Estimates, from a fitted model

# ML-estimated Debye temperature Θ_D [K]; ML-estimated average volume per atom [Å³]; ML-estimated enthalpy of formation [eV/atom]; ML-estimated bulk modulus [GPa]; ML-estimated T_m [K]
Zr2V15Se15 is 330 17.35 -0.94 90 1848
Pd3Ni8Mg5Y3Ca2 is 310 17.69 -0.41 90 1190
Ni2InY2 is 280 20.3 -0.52 79 1340
AgMo3 is 340 15.84 0.21 220 1759
Fe2GeC is 430 10.62 -0.02 170 1332
La0.99Ce0.01Os4Ga12 is 310 17.13 -0.33 120 1482
Nb0.13Ti0.87Se2 is 230 21.6 -1.17 40 1424
P2_1/c Mo3LiK2O12F3 is 270 15.46 -2.01 27 736
Ba0.34Sr0.51Ir4As12 is 300 19.05 -0.51 130 1604
ScAsIr is 270 16.51 -1.06 160 1943
Dy14H11S is 270 18.14 -0.68 67 1440
Fe0.21SbIn0.79 is 190 27.6 -0.11 51 731
K2Lu2CO2 is 320 18.14 -1.91 76 1608
Ni2La3C2N3 is 330 15.22 -0.92 130 1661
K(CuS)2 is 260 19.39 -0.69 46 1094
I-43m Zn8Co5 is 370 12.96 -0.13 140 1128